Rough figures, taken from calculations and perturbed at random

formula & symmetry & case & functional & remark & result \\
\hline
GaN & - & complex of a Cd-on-Ga substitution and interstitial F & approximate HSE06 hybrid DFT & Cd_Ga–F_i can rearrange into a lower defect & charge-state transition level (−/2−) under the CBM 2.49 eV \\
AsGa & - & complex of a Se-on-As substitution and an As vacancy & approximate HSE06 hybrid DFT & the host may rearrange around Se_As–v_As(0); Se_As–v_As can rearrange into a lower defect & charge-state transition level (2+/0) under the CBM 0.85 eV \\
sinoite (N₂OSi₂) & - & complex of an Al-on-Si substitution and an O vacancy & approximate HSE06 hybrid DFT & at or just beyond a band edge in HSE06 & charge-state transition level (−/2−) under the CBM -0.41 eV \\
4H-CSi & - & complex of a Ga-on-Si substitution and interstitial C & approximate HSE06 hybrid DFT & - & donor ionization energy (+/0) 1.63 eV \\
diamond cubic Si & Fd-3m & Bi on Si's site next to Bi on Si's site & approximate HSE06 hybrid DFT & - & charge-state transition level (2+/+) under the CBM 0.48 eV \\
GaInO₄Zn & #10 & complex of a Ga vacancy and interstitial H, an ordered alloy & approximate HSE06 hybrid DFT & the host may rearrange around v_Ga–H_i(+1) & charge-state transition level (+/2−) under the CBM 1.34 eV \\
m-O₂Zr & - & complex of a C-on-O substitution and an Y-on-Zr substitution & approximate HSE06 hybrid DFT & - & charge-state transition level (−/3−) under the CBM 2.07 eV \\